Estimates, from a fitted model

For each compound: ML-estimated highest phonon frequency ω_max [cm^-1]; ML-estimated bulk modulus [GPa]
LiBr0.92Cl0.08: 198 27.1
FO3RbSe: 921 17.6
Zn2MoS4 (Fd-3m): 426 68
Hg0.91Cd0.09Te: 150 43.6
K2ZnFe3F13: 626 52
GeMoS4: 479 37.1
Ba2Hf5N8: 705 141
BaTbF5: 464 71
SnFBr: 330 22.2
K0.11H0.15Mn0.99Ni0.01O2.05: 1020 99
RbLiMoO4 (rubidium lithium molybdate): 934 23.9
Ca2BTaN4: 1659 110
KNbSn3S9: 411 23.1
Cs3H5Pd: 1371 12.4
TlH0.8F0.2: 903 25.0
NiY2Si2: 349 100
HoLuO3: 630 161
Ti0.02Ir0.98O2: 780 298
LaSBrO4 (C2/m): 1151 55
K2NaFeCl6: 306 22.2
CuIC5O5 (Cmcm): 2132 14.8
In1.4Ga0.6O3 (Ia-3): 686 191
Gd2I5: 158 19.0
YbNi2Ge3: 281 115